Estimates for ideal, clean interfaces

P63/mcm Ta5N6(0001) on Pm-3m HfRu(111) by ML-estimated r2SCAN+rVV10 => ideal work of separation (W_sep) 3.6 J m⁻²
CsCl-type HoHg(100) covered by B2 YAg(111) by ML-estimated r2SCAN+rVV10 => ideal work of separation (W_sep) 2.5 J m⁻²
Fd-3m LaNi2(111) on Cmcm BaPd(010) by ML-estimated r2SCAN+rVV10 => ideal work of separation (W_sep) 1.2 J m⁻²
F-43m GaAs(110) on P-4m2 AlInAs2(112) [zincblende (110)] by ML-estimated r2SCAN+rVV10 => ideal work of separation (W_sep) 1.7 J m⁻²
cubic MgPd(111) covered by hexagonal Hf5Si3(0001) by ML-estimated r2SCAN+rVV10 => ideal work of separation (W_sep) 4.1 J m⁻²
hexagonal NiSb(0001) covered by cubic V3Si(100) by ML-estimated r2SCAN+rVV10 => ideal work of separation (W_sep) 4.2 J m⁻²
I-42m Cu2ZnGeS4(110) on Fm-3m BaF2(110) by ML-estimated r2SCAN+rVV10 => ideal work of separation (W_sep) 0.5 J m⁻²
orthorhombic YFeO3(110) covered by L12 VIr3(111) by ML-estimated r2SCAN+rVV10 (remark: this method failed a lab check: work of separation) => ideal work of separation (W_sep) 2.5 J m⁻²
tetragonal MoSi2(101) covered by tetragonal Ta2Si(101) by ML-estimated r2SCAN+rVV10 => ideal work of separation (W_sep) 4.1 J m⁻²
cubic BaSnO3(110) covered by cubic YB6(110) by ML-estimated r2SCAN+rVV10 (remark: this method failed a lab check: work of separation) => ideal work of separation (W_sep) 2.4 J m⁻²
cubic SrHg(110) covered by CrB-type TaB(010) by ML-estimated r2SCAN+rVV10 => ideal work of separation (W_sep) 2.4 J m⁻²
delafossite CuCrO2(1-102) covered by rhombohedral NaInSe2(01-12) by ML-estimated r2SCAN+rVV10 => ideal work of separation (W_sep) 0.6 J m⁻²
film of Bi(0001) on LaInO3(100) (orthorhombic perovskite structure) by ML-estimated r2SCAN+rVV10 (remark: this method failed a lab check: a work of adhesion's change between two substrates) => separation work 0.5 J m⁻²
cubic YPd3(100) covered by bcc Ra(100) by ML-estimated r2SCAN+rVV10 => ideal work of separation (W_sep) 2.2 J m⁻²
orthorhombic V2B3(010) covered by kagome CoSn(10-10) by ML-estimated r2SCAN+rVV10 => ideal work of separation (W_sep) 3.8 J m⁻²
α-Al(111) covered by cubic NdB6(111) by ML-estimated r2SCAN+rVV10 => ideal work of separation (W_sep) 1.6 J m⁻²